Estimates for ideal, clean interfaces

Au(001) bonded to Mg-terminated aluminium diboride-structured MgB2(0001) / ML-r2SCAN+rVV10 (remark: this method has passed no lab check, and failed one on pairs that react) / separation work: 3.1 J/m²
YMg(110)/TiRu(100) interface / ML-r2SCAN+rVV10 / ideal work of separation (W_sep): 3.9 J/m²
Pmmn Cu3Al(021) on C2/m Nb6C5(110) / ML-r2SCAN+rVV10 / ideal work of separation (W_sep): 3.1 J/m²
XeF4(10-2)/monoclinic Ga2O3(100) interface / ML-r2SCAN+rVV10 / ideal work of separation (W_sep): 0.2 J/m²
LaRh2(111)/CaI2(0001) interface / ML-r2SCAN+rVV10 (remark: this method failed a lab check: work of separation) / ideal work of separation (W_sep): 0.5 J/m²
LaS(100)/Al(111) interface / ML-r2SCAN+rVV10 / ideal work of separation (W_sep): 1.2 J/m²
Tb2O2Te(101)/ZrSe2(0001) interface / ML-r2SCAN+rVV10 / ideal work of separation (W_sep): 0.6 J/m²
LaTaO4(100)/Y2O3(110) interface / ML-r2SCAN+rVV10 / ideal work of separation (W_sep): 2.4 J/m²
RbBr(100)/Si2CN4(100) interface / ML-r2SCAN+rVV10 / ideal work of separation (W_sep): 0.4 J/m²
MnIr(110)/TaB2(0001) interface / ML-r2SCAN+rVV10 / ideal work of separation (W_sep): 5.3 J/m²
PtCoO2(0001)/WSi2(110) interface / ML-r2SCAN+rVV10 / ideal work of separation (W_sep): 5.7 J/m²
Pnma LaBO3(100) on P-3m1 MgAl2C2(10-11) / ML-r2SCAN+rVV10 / ideal work of separation (W_sep): 1.3 J/m²
hexagonal Co(10-11)/Ru(10-11) interface / ML-r2SCAN+rVV10 / ideal work of separation (W_sep): 5 J/m²
Pt2Si(100)/Cr5B3(001) interface / ML-r2SCAN+rVV10 / ideal work of separation (W_sep): 4.6 J/m²
CuAu(101) bonded to Al-terminated γ-LiAlO2-structured LiAlO2(101) / ML-r2SCAN+rVV10 (remark: this method failed a lab check: a work of adhesion's change between two substrates) / separation work: 1.2 J/m²
NiAs(10-10)/TmNiSb(110) interface / ML-r2SCAN+rVV10 (remark: this method failed a lab check: work of separation) / ideal work of separation (W_sep): 1.9 J/m²
Pm(0001)/Er(0001) interface / ML-r2SCAN+rVV10 / ideal work of separation (W_sep): 2.3 J/m²
Y3Ge4(001)/Ta2GaC(0001) interface / ML-r2SCAN+rVV10 / ideal work of separation (W_sep): 3.7 J/m²
Ta2C(01-11)/Cu2O(110) interface / ML-r2SCAN+rVV10 (remark: this method failed a lab check: work of separation) / ideal work of separation (W_sep): 2.9 J/m²
Mg(0001) on BaO(001) (rock salt structure) / ML-r2SCAN+rVV10 (remark: this method failed a lab check: a work of adhesion's change between two substrates) / separation work: 0.6 J/m²
La(111) bonded to TiO2(110) (brookite type) / ML-r2SCAN+rVV10 (remark: this method failed a lab check: a work of adhesion's change between two substrates) / separation work: 2.4 J/m²
Mo3Te4(10-11)/Ca2Nb2O7(110) interface / ML-r2SCAN+rVV10 (remark: this method failed a lab check: work of separation) / ideal work of separation (W_sep): 0.4 J/m²
LaNi2(111)/Ge(111) interface / ML-r2SCAN+rVV10 (remark: this method failed a lab check: work of separation) / ideal work of separation (W_sep): 2.1 J/m²
Pm-3m TiIr3(110) on Pm-3m TbZn(110) / ML-r2SCAN+rVV10 / ideal work of separation (W_sep): 4.3 J/m²
LaTaO4(001)/Si(100) interface / ML-r2SCAN+rVV10 / ideal work of separation (W_sep): 1.2 J/m²
Nb3Te(110)/PdCu3(110) interface / ML-r2SCAN+rVV10 / ideal work of separation (W_sep): 4.5 J/m²
Pm-3m Sc3InN(110) on F-43m SiGe(110) / ML-r2SCAN+rVV10 (remark: this method failed a lab check: work of separation) / ideal work of separation (W_sep): 2.4 J/m²
InTe(100)/tetragonal MoO2(001) interface / ML-r2SCAN+rVV10 / ideal work of separation (W_sep): 0.9 J/m²
Pm-3m TiTc(110) on Pm-3m LaSn3(100) / ML-r2SCAN+rVV10 / ideal work of separation (W_sep): 3 J/m²
WC(10-10)/ZnAl2O4(111) interface / ML-r2SCAN+rVV10 (remark: this method failed a lab check: work of separation) / ideal work of separation (W_sep): 1.6 J/m²
LiPb(11-20)/K2Te(111) interface / ML-r2SCAN+rVV10 (remark: this method failed a lab check: work of separation) / ideal work of separation (W_sep): 0.4 J/m²
Pb(111)/NiTe2(0001) interface / ML-r2SCAN+rVV10 / ideal work of separation (W_sep): 0.8 J/m²